These calculated values have been blurred a little, so none is exact.

For the three-dimensional migration energy of v<sub>In</sub>-mediated Ga<sub>In</sub> diffusion in InP (indium phosphide) (q = -3), approximate HSE06 hybrid DFT yields about 2.1 eV.
According to approximate HSE06 hybrid DFT, the association energy for neutral defects (> 0 is attractive) for the La<sub>Hf</sub>–La<sub>Hf</sub> complex in monoclinic hafnia (remark: the host may rearrange around La_Hf–La_Hf(0)) equals 0.97 eV.
In the case of Bi migration by the vacancy mechanism in SiC (P63mc, 4H, on Si's site, paired with a vacancy of Si, charge +1, unpaired electrons: 2), the highest solute-jump saddle-point energy E<sub>sp</sub> from approximate r2SCAN meta-GGA is 5.4 eV.
The predicted Schottky barrier Φ<sub>n</sub> for Fm-3m PtIn2(111) on C2/m Gd3BiO3(100) (remark: this method failed a lab check: a barrier's change between two metals on one substrate; 4f levels left out), using approximate r2SCAN+rVV10 with HSE06 band edges, is 1.1 eV.
Property: transition level ε(0/3+) measured from the VBM; system: the v<sub>Si</sub>–B<sub>C</sub> complex in 4H-silicon carbide (remark: B_C–v_Si(0) can rearrange into a lower defect; B_C–v_Si can rearrange into a lower defect); approximate r2SCAN meta-GGA value: about 0.23 eV.
What does approximate HSE06 hybrid DFT give for the transition level ε(+/2+) measured from the VBM of the Si<sub>Hf</sub>–C<sub>O</sub> complex in ferroelectric orthorhombic hafnia? 3.23 eV.
The approximate dielectric-dependent hybrid with spin–orbit coupling conduction band offset (BaTiO<sub>3</sub> relative to BiInO<sub>3</sub>) for the BiInO<sub>3</sub>/BaTiO<sub>3</sub> heterojunction, (001) orientation, at the in-plane lattice constant of BaTiO<sub>3</sub> (remark: this method failed a lab check: barrier for electrons) is -0.78 eV.
Note that the approximate r2SCAN+rVV10 with HSE06 band edges valence band offset (GeSe relative to In<sub>2</sub>Se<sub>3</sub>-tet) for an In2Se3-tet/GeSe van der Waals heterostructure (remark: this method failed a lab check: barrier for holes) is 0.35 eV.
For I41/a CaMoO4(001) on R-3m Bi2GeTe4(0001), approximate r2SCAN+rVV10 with HSE06 band edges gives the valence band offset (CaMoO<sub>4</sub> relative to Bi<sub>2</sub>GeTe<sub>4</sub>) as about -3.2 eV.
As for TiSi(110) on a polar orthorhombic ZrO<sub>2</sub>(110) substrate (remark: this method failed a lab check: a barrier's change between two metals on one substrate), the Schottky barrier Φ<sub>p</sub> with approximate r2SCAN+rVV10 with HSE06 band edges comes out at 4.1 eV.
In the approximate r2SCAN+rVV10 with HSE06 band edges description of Ni<sub>3</sub>S<sub>2</sub>(10-11) on a Si<sub>3</sub>Ge(110) [diamond structure (100)] substrate (remark: this method failed a lab check: a barrier's change between two metals on one substrate), the Schottky barrier Φ<sub>p</sub> is about -0.08 eV.
Approximate r2SCAN+rVV10 with HSE06 band edges | a CF/MgBr<sub>2</sub> van der Waals heterostructure (remark: this method failed a lab check: barrier for holes) | valence band offset (MgBr<sub>2</sub> relative to CF) | 0.8 eV
